Q: What does ML-r²SCAN give for BaAc9ON8H (space group Pnma)?
A: The bulk resistivity at room temperature is 76 uOhm cm.

Q: What does ML-PBEsol give for Mo4Ge3Al17 (space group P-62m)?
A: The bulk resistivity at room temperature is 31.2 uOhm cm.

Q: What does ML-r²SCAN give for Y2BC2 (space group I4/mmm)?
A: The bulk resistivity at room temperature is 27.8 uOhm cm.

Q: What does ML-r²SCAN give for TiIr2P2 (space group I4/mmm)?
A: The bulk resistivity at room temperature is 47 uOhm cm.

Q: What does ML-r²SCAN give for Ba5AlI5 (space group C2/m)?
A: The bulk resistivity at room temperature is 127 uOhm cm.

Task: estimate the ML-r²SCAN result for V2NiGa2 (space group Immm).
Answer: bulk resistivity at room temperature 46.1 uOhm cm

Q: What does ML-r²SCAN give for SbCr (space group Pm-3m)?
A: The bulk resistivity at room temperature is 36.6 uOhm cm.

Task: estimate the ML-r²SCAN result for Zn4Pd6Pt7Au2 (space group C2/m).
Answer: bulk resistivity at room temperature 19.0 uOhm cm

Q: What does ML-r²SCAN give for Hf6Zr8P3S19 (space group R-3m)?
A: The bulk resistivity at room temperature is 111 uOhm cm.

Q: What does ML-PBEsol give for HoBeB4 (space group Cmmm)?
A: The bulk resistivity at room temperature is 9.7 uOhm cm.

Q: What does ML-r²SCAN give for Cr2O (space group C2/c)?
A: The bulk resistivity at room temperature is 52 uOhm cm.

Q: What does ML-r²SCAN give for ZrNi9Sn2 (space group P4/mmm)?
A: The bulk resistivity at room temperature is 32.0 uOhm cm.

Task: estimate the ML-r²SCAN result for Ag3Ga (space group Pm-3m).
Answer: bulk resistivity at room temperature 6.7 uOhm cm

Task: estimate the ML-r²SCAN result for Co12Ni10GeB6 (space group Fm-3m).
Answer: bulk resistivity at room temperature 40.2 uOhm cm

Q: What does ML-PBEsol give for LaMgAu2Zn (space group I-4m2)?
A: The bulk resistivity at room temperature is 26.3 uOhm cm.

Task: estimate the ML-r²SCAN result for CrPt9Al2 (space group P4/mmm).
Answer: bulk resistivity at room temperature 33.1 uOhm cm